Machine-learning estimates, not calculations

Compound  Space group  Case  Theory  Remark  Result
wurtzite GaN  P63mc  C on N's site next to Lu on Ga's site  ML-predicted HSE  -  binding energy of the complex (C$_\text{N}^{0}$ + Lu$_\text{Ga}^{0}$ ⇌ (C$_\text{N}$–Lu$_\text{Ga}$)$^{0}$, > 0 is attractive) 0.16 eV
low quartz (silicon(IV) oxide)  -  Ga on the Si site adjacent to Zn on the Si site  ML-predicted HSE  -  binding energy of the complex (Ga$_\text{Si}^{-}$ + Zn$_\text{Si}^{2-}$ ⇌ (Ga$_\text{Si}$–Zn$_\text{Si}$)$^{3-}$, > 0 is attractive) -2.03 eV
β-gallium sesquioxide  -  Ga-vacancy-assisted migration of Ga-site Sr, q = -4  ML-r²SCAN  -  migration barrier 2.42 eV
rhombohedral lanthanum aluminium oxide  -  vanadium interstitial migration, q = 0  ML-predicted r²SCAN  -  migration barrier 1.76 eV
rutile tin(IV) oxide  -  Ga on the Sn site adjacent to a Co interstitial defect  ML-predicted HSE  -  binding energy of the complex (Ga$_\text{Sn}^{-}$ + Co$_\text{i}^{+}$ ⇌ (Ga$_\text{Sn}$–Co$_\text{i}$)$^{0}$, > 0 is attractive) 0.82 eV
Si2N2O  Cmc21  Fe on Si's site next to interstitial Li  ML-HSE  -  binding energy of the complex (Fe$_\text{Si}^{-}$ + Li$_\text{i}^{+}$ ⇌ (Fe$_\text{Si}$–Li$_\text{i}$)$^{0}$, > 0 is attractive) 1.18 eV
bixbyite yttrium sesquioxide  -  Sc on the Y site adjacent to Zn on the Y site  ML-estimated HSE  shallow levels aren't counted  transition level ε(0/-) measured from the VBM 1.16 eV
InGaZnO4  P2/m  In on O's site next to Sr on Zn's site, an ordered alloy  ML-predicted HSE  shallow levels aren't counted  transition level ε(3+/+) measured from the VBM 1.85 eV
cadmium(II) telluride  -  N on the Te site adjacent to P on the Te site  estimated HSE  shallow levels aren't counted  transition level ε(0/2-) measured from the VBM 0.52 eV
elemental silicon  -  substitutional Br adjacent to a Co interstitial defect  surrogate HSE  shallow levels aren't counted  transition level ε(2+/+) measured from the VBM 0.44 eV
alpha-aluminum(III) oxide  -  Br on the O site adjacent to Si on the Al site  ML-estimated HSE  shallow levels aren't counted  transition level ε(-/2-) measured from the VBM 7.29 eV
aluminium arsenide  -  Ta on the Al site adjacent to interstitial As  estimated HSE  shallow levels aren't counted  transition level ε(2+/+) measured from the VBM 0.14 eV